Surrogate-model predictions

crystal, method, remark, W_sep [J/m^2]
Pm-3m SrMg(111) on P63/mmc Sc2O2S(0001), estimated r2SCAN+rVV10, this method failed a lab check: work of separation, 0.91
HfMo2 (100) [Fd-3m] on a BaMg2As2 (0001) [P-3m1] substrate, estimated r2SCAN+rVV10, this method failed a lab check: work of separation, 2.24
PdTe (10-10) [P6_3/mmc] on a MgV2O6 (001) [C2/m] substrate, estimated r2SCAN+rVV10, this method failed a lab check: work of separation, 0.25
P63/mmc Ti(10-10) on I4/mcm BaTe2(100), estimated r2SCAN+rVV10, this method failed a lab check: work of separation, 2.38
Cu6Sn5 (001) [C2/c] on an InI (001) [Cmcm] substrate, estimated r2SCAN+rVV10, this method failed a lab check: work of separation, 0.69
I4/mmm NbPd3(112) on P63/mmc Ti2AlN(10-10), estimated r2SCAN+rVV10, -, 2.39
ZnS (10-10) [P6_3mc] on an Y3TaO7 (110) [C222_1] substrate, estimated r2SCAN+rVV10, -, 0.95
Sn (100) [I4_1/amd] on a BaMoO4 (001) [I4_1/a] substrate, estimated r2SCAN+rVV10, this method failed a lab check: work of separation, 0.36
TiAl (110) [P4/mmm] on a ZnSnP2 (100) [I-42d] substrate, estimated r2SCAN+rVV10, this method failed a lab check: work of separation, 2.12
LaH2 (111) [Fm-3m] on a NiMnSb (100) [F-43m] substrate, estimated r2SCAN+rVV10, -, 2.11
Mo (110)/SrMoO3 (110) (cubic perovskite structure) interface, estimated r2SCAN+rVV10, "this method has passed no lab check, and failed one on pairs that react", 2.9
Pb (001)/KTaO3 (110) (cubic perovskite structure) interface, estimated r2SCAN+rVV10, this method failed a lab check: a work of adhesion's change between two substrates, 0.43
Fe (100) [Im-3m] on an Y2C (10-14) [R-3m] substrate, estimated r2SCAN+rVV10, -, 2.46
Sc2C (0001) [P-3m1] on a CaI2 (0001) [P-3m1] substrate, estimated r2SCAN+rVV10, this method failed a lab check: work of separation, 0.29
P3121 IrGe4(0001) on Pmmn Ag3Sn(100), estimated r2SCAN+rVV10, -, 1.86
Ba2PbO4 (001) [I4/mmm] on an AgAlSe2 (101) [I-42d] substrate, estimated r2SCAN+rVV10, -, 1.14
Co (111) [Fm-3m] on a SrO (100) [Fm-3m] substrate, estimated r2SCAN+rVV10, this method failed a lab check: work of separation, 0.86
NbIr (100) [P4/mmm] on a PtGe (001) [Pnma] substrate, estimated r2SCAN+rVV10, -, 3.67
LaSb (100) [Fm-3m] on a GeSe (100) [Pnma] substrate, estimated r2SCAN+rVV10, this method failed a lab check: work of separation, 0.68
Ga(010) on Mo-ended Mo3Si(001) (A15 structure), estimated r2SCAN+rVV10, "this method has passed no lab check, and failed one on pairs that react", 3.61
LaCu2 (10-11) [P6/mmm] on a RuAl (110) [Pm-3m] substrate, estimated r2SCAN+rVV10, -, 3.05
Sc (0001)/TaN (10−10) (tungsten carbide structure) interface, estimated r2SCAN+rVV10, "this method has passed no lab check, and failed one on pairs that react", 3.92
Pm-3m TaIr3(100) on Pnma PdSi(111), estimated r2SCAN+rVV10, -, 4.83
IrSi (101) [Pnma] on a CaO2 (001) [I4/mmm] substrate, estimated r2SCAN+rVV10, this method failed a lab check: work of separation, 3.81